| Compound | Space group | System | Functional | Remark | Result |
|---|---|---|---|---|---|
| Rb₂NiPd₃F₁₂ (rubidium nickel palladium fluoride) | C2/m | - | ML-r2SCAN+U | - | mh* 2.66 m0 |
| Bi1 C3 Zr4 | P6₃/mmc | neutral V_Bi defect, bismuth-rich environment | ML-DFT-r2SCAN | - | ΔEf 0.72 eV |
| Ge24Se5 | Imm2 | - | ML-DFT-r2SCAN | without LO-TO splitting | highest phonon wavenumber at q = 0 (without LO–TO splitting) 304 cm⁻¹ |
| NiSnF6 | R-3 | - | ML-DFT-r2SCAN | - | predicted band gap Eg 3.26 eV |
| C₅H₉Cl₂O₃V | C2/c | - | ML-DFT-r2SCAN | - | electron effective mass 16.2 m0 |
| BiLa₃Se₆ (bismuth lanthanum selenide) | P2₁/m | neutral V_Se defect, selenium-rich environment | ML-DFT-r2SCAN | - | ΔEf 2.22 eV |
| amorphous In11Ge11Se54Te24 | - | - | ML-r2SCAN+rVV10 | a learned potential made the glass | energy of formation from the elements -0.17 eV/atom |
| AlVWO₆ (aluminum vanadium tungsten oxide) | Pmc2₁ | - | ML-r2SCAN+U | - | electron effective mass 3.7 m0 |
| Ba1 Mn1 O2 Se4 Sn2 Sr2 | P3m1 | at a temperature of 300 K | ML-r2SCAN+U | - | kL (no isotope scattering) 1.55 W/m·K |
| RaKRu₂O₈ (radium potassium ruthenium oxide) | R3̄ | - | ML-DFT-r2SCAN | - | predicted band gap Eg 0.00 eV |
| crystalline MoNi on a-HfO₂ | - | - | ML-DFT-r2SCAN | a learned potential made the glass; this method failed a lab check | EWF 4.24 eV |
| Ni₂Sc₂O₇ (nickel scandium oxide) | Fd3̄m | Mg_Sc defect | ML-r2SCAN with HSE06 band edges | further charges may be stable | transition level ε(−/0) measured from the VBM 0.50 eV |
| amorphous Al55Ta26Hf19 oxide | - | - | ML-r2SCAN+rVV10 | a learned potential made the glass | E-modulus 136 GPa |
| Ag3 Fe1 Ru2 Sc2 Sn2(001) | Pm | - | ML-DFT-r2SCAN | - | specific surface energy 1.02 J/m^2 |
| amorphous La₀.₄₅Si₀.₄₅P₀.₁O₁.₈₂₅ | - | - | ML-r2SCAN+rVV10 | a learned potential made the glass | E-modulus 71 GPa |
| amorphous As61S39 | - | - | ML-r2SCAN+D3 | a learned potential made the glass | form. energy 0.02 eV/atom |